Surrogate-model predictions

With estimated r2SCAN+rVV10, we obtain for P63/mmc Os(10-11) on P6/mmm NbAu2(10-11) a work of separation of 4.86 J/m².
With estimated r2SCAN+rVV10, we obtain for Fd-3m LaMg2(100) on P63/mmc Tm(0001) a work of separation of 2.1 J/m².
Calculations on Y2BiO2 (001) (I4/mmm)/CaS (100) (Fm-3m) with estimated r2SCAN+rVV10 (remark: this method failed a lab check: work of separation) yield a work of separation of 1.09 J/m².
With estimated r2SCAN+rVV10, we obtain for Ta (110) (Im-3m)/SrSb2O6 (10-12) (P-31m) (remark: this method failed a lab check: work of separation) a work of separation of 3.18 J/m².
Calculations on Fd-3m YRh2(110) on Pm-3n Nb3Pt(110) with estimated r2SCAN+rVV10 yield a work of separation of 5.34 J/m².
Calculations on MgCu2 (100) (Fd-3m)/YZn (100) (Pm-3m) with estimated r2SCAN+rVV10 yield a work of separation of 2.86 J/m².
With estimated r2SCAN+rVV10, we obtain for Co (0001) (P6_3/mmc)/AgTcO4 (112) (I4_1/a) (remark: this method failed a lab check: work of separation) a work of separation of 1.67 J/m².
With estimated r2SCAN+rVV10, we obtain for SrAg5 (0001) (P6/mmm)/NdSe (100) (Fm-3m) a work of separation of 1.22 J/m².
Calculations on W2C (010) (Pbcn)/Zr (10-10) (P6_3/mmc) with estimated r2SCAN+rVV10 yield a work of separation of 5.35 J/m².
With estimated r2SCAN+rVV10, we obtain for Ti2GaN (0001) (P6_3/mmc)/Al2O3 (0001) (R-3c) (remark: this method failed a lab check: work of separation) a work of separation of 1.55 J/m².
Calculations on I4/mmm SnF4(001) on Fm-3m NaCl(100) with estimated r2SCAN+rVV10 yield a work of separation of 0.28 J/m².
Calculations on Fm-3m ScB12(111) on P63/mmc Ti2AlC(0001) with estimated r2SCAN+rVV10 yield a work of separation of 8.41 J/m².